Surrogate-model predictions

Mg replacing a Si atom next to a H atom at an interstitial site in SiGe, ordered as zinc blende (the real alloy is random) was studied in estimated HSE06, where its binding energy (Fermi level at the conduction band's bottom) equals 0.06 eV.
The Sn-on-Al substitution next to the As-on-Al substitution in wurtzite AlN was studied in estimated HSE06, where its binding energy in the neutral charge state equals 0.65 eV.
The nearest-neighbour pair of F occupying one C site and Sn occupying one C site in 4H-SiC was studied in ML-estimated HSE06, where its Fermi-level-dependent binding energy at mid-gap equals 1.52 eV.
The K_W-O_i pair in 2H-WS2 was studied in surrogate HSE06, where its association energy for K_W(-2) + O_i(0) → K_W–O_i(-2) equals 0.85 eV.
The nearest-neighbour configuration of interstitial Ga and substitutional Mg on the Ga site in zinc-blende GaSb was studied in surrogate HSE06, where its binding energy (attraction positive) for Mg_Ga(-1) + Ga_i(+3) → Mg_Ga–Ga_i(+2) equals 1.07 eV.
Within estimated HSE06, a complex of C in place of one Ga atom and a Zr atom occupying a Ga site in wurtzite GaN is found to have a fixed-charge binding energy (q = 0) of 0.79 eV.
Within surrogate HSE06, interstitial Cl next to interstitial H in diamond cubic Si is found to have a binding energy (positive if they attract) (Cl_i(+1) + H_i(-1) → Cl_i–H_i(0)) of 1.72 eV.
Within estimated HSE06, a Ge_Zn substitution next to a Sn atom occupying a Zn site in wurtzite ZnO is found to have a binding energy when E_F lies at the valence band's top of -1.65 eV.
Within estimated HSE06, a vacancy of Ga next to a vacancy of In in CuAu-I ordered InGaAs2 (P-4m2) (an ordered alloy) is found to have a complex binding energy with E_F at mid-gap of 0.89 eV.
Within surrogate HSE06, interstitial Li next to interstitial N in rutile TiO2 is found to have an association energy for Li_i(+1) + N_i(+2) → Li_i–N_i(+3) of 0.07 eV.
The 1NN complex of interstitial Cl with an interstitial Cl atom in bixbyite In2O3 was studied in surrogate HSE06, where its E_B (neutral) equals -0.03 eV.
The Fe_Si substitutional defect with Na substituting for Si as its nearest neighbour in β-Si3N4 was studied in ML-estimated HSE06, where its Fermi-level-dependent binding energy at the conduction band's bottom equals -2.29 eV.
Within ML-predicted HSE06, Y substituting for Ga with the Zn_Ga substitutional defect as its nearest neighbour in β-Ga2O3 is found to have a binding energy, neutral complex from neutral partners of 0.09 eV.
F on O's site next to In on Hf's site in HfZrO4 (Pc) (an ordered alloy) was studied in estimated HSE06, where its binding energy (positive if they attract) (F_O(-1) + In_Hf(-1) → F_O–In_Hf(-2)) equals 0.7 eV.
Within surrogate HSE06, the first-neighbour pair formed by an interstitial Fe atom and one In atom in place of a host Ge atom in diamond-cubic Ge is found to have a binding energy (positive if they attract) (between neutral defects) of 0.93 eV.
Within ML-HSE06, the Se_As-V_As complex in zinc-blende GaAs (F-43m) is found to have a defect-pair binding energy for Se_As(+1) + v_As(+1) → Se_As–v_As(+2) of -0.04 eV.